Learned estimates of DFT results for possibly hypothetical materials.

ML-DFT-r2SCAN predicts that a-B₀.₈₉P₀.₁₁O₁.₆₁ (remark: a learned potential made the glass) has a static dielectric constant of 3.76.

ML-DFT-r2SCAN gives a-Zn₀.₇In₀.₁₂Ge₀.₁₁Ga₀.₀₇O₁.₂₁ (remark: a learned potential made the glass) a static dielectric constant of 12.5.

ML-DFT-r2SCAN predicts that amorphous silicon zirconium oxynitride (Zr/(Si+Zr) = 0.21, N/(N+O) = 0.85) (remark: a learned potential made the glass) has a static dielectric constant of 11.7.

ML-DFT-r2SCAN gives amorphous Si55Ge30Ag15 oxide (remark: a learned potential made the glass) a static dielectric constant of 5.65.

ML-DFT-r2SCAN predicts that amorphous Te53Nb29Pb18 oxide (remark: a learned potential made the glass) has a static dielectric constant of 25.0.

ML-DFT-r2SCAN predicts that amorphous hafnium zirconium oxide (Zr/(Hf+Zr) = 0.02) (remark: a learned potential made the glass) has a static dielectric constant of 19.4.

ML-DFT-r2SCAN predicts that amorphous silicon aluminum oxynitride (Al/(Si+Al) = 0.12, N/(N+O) = 0.08) (remark: a learned potential made the glass) has a static dielectric constant of 4.40.

ML-DFT-r2SCAN predicts that a-Zn₀.₀₄As₀.₄₁Te₀.₁₂Se₀.₄₃ (remark: a learned potential made the glass) has a static dielectric constant of 14.2.

ML-DFT-r2SCAN gives a-Sn₀.₄₁W₀.₃Y₀.₂₉O₂.₁₆ (remark: a learned potential made the glass) a static dielectric constant of 14.8.

ML-DFT-r2SCAN gives a-As₀.₆₂Sb₀.₁₅Te₀.₂₃ (remark: a learned potential made the glass) a static dielectric constant of 27.9.

ML-DFT-r2SCAN gives a-In₀.₀₉Si₀.₁₇Te₀.₇₄ (remark: a learned potential made the glass) a static dielectric constant of 18.2.

ML-DFT-r2SCAN gives a-Fe₀.₂₉B₀.₃₉C₀.₂₇H₀.₀₅ (density 2.817 g/cm³) (remark: a learned potential made the glass) a static dielectric constant of 15.4.